According to ML-r2SCAN+rVV10, triclinic CaPbI₄ [P1] (calculated at 300 K) has a κ_lat without phonon-isotope scattering of 0.55 W/(m K).
At the ML-r2SCAN with HSE06 band edges level, a La_Sr center in orthorhombic SrAg₂SiS₄ [I222] (at the allowed chemical potentials that minimize its formation energy) (remark: further charges may be stable) shows a formation energy ΔEf with the Fermi level at the center of the bandgap of 1.10 eV.
At the ML-r²SCAN level, rhombohedral CdB₄As₄O [R3m] (remark: without LO-TO splitting) shows a highest-frequency Γ mode without LO–TO splitting of 967 1/cm.
According to ML-r²SCAN, an Y₃Al gate on a-ZrO₂ (remark: a learned potential made the glass; this method failed a lab check) has an effective work function (EWF) of 3.57 eV.
At the ML-r²SCAN level, monoclinic Ga₅(P₄O₁₃)(PO₄)₃ [C2/m] shows an E_form of -2.31 eV per atom.
According to ML-r2SCAN+rVV10, the (101) surface of monoclinic NaHN₂O₄ [P2₁/c] (from the bulk band edges) has an ionization potential of 7.09 eV.
At the ML-HSE06 + SOC level, the AlP₀.₀₆₂₅As₀.₉₃₇₅/GaP heterojunction on GaAs(001) (remark: this method failed a lab check) shows a conduction band offset of GaP with respect to AlAs₀.₉₃₇₅P₀.₀₆₂₅ of -0.05 eV.
According to ML-r2SCAN with HSE06 band edges, a Si_Y center in orthorhombic CsYO₂ [Pnma] (remark: further charges may be stable) has a transition level ε(0/−) measured from the VBM of 4.26 eV.
At the ML-r2SCAN+rVV10 level, monoclinic InGe₇Se₈S₂₁ [C2] shows a bulk modulus of 17.8 GPa.
At the ML-HSE level, triclinic Bi₃B₄Br₅ [P1̄] shows a predicted electronic band gap of 1.68 eV.
At the ML-r2SCAN+rVV10 level, a hexagonal Hf₅Al₃N(101̄0)/trigonal La₂O₃(0001) junction (remark: this method failed a lab check) shows a work of interfacial separation of 1.61 J m-2.
At the ML-r2SCAN+rVV10 level, a-Sr₀.₃₃Zr₀.₂₈Al₀.₂₅Si₀.₁₄O₀.₉₄N₀.₄ (remark: a learned potential made the glass) shows a Young's modulus E of 95 GPa.